Machine-learning estimates, not calculations

A complex of a single K interstitial and a single Lu atom replacing Hf at nearest-neighbour separation in ferroelectric orthorhombic HfO2 was studied in ML-estimated HSE06, where its neutral-state association energy equals 5.49 eV.